Surrogate-model predictions

[ML-r2SCAN+rVV10] trigonal SiO₂(101̄0) covered by LiTl(110) (remark: this method failed a lab check: work of separation): W_sep = 2.4 J/m²
[ML-r2SCAN+rVV10] V₂B₃(111) covered by PtSi(011): W_sep = 2.64 J/m²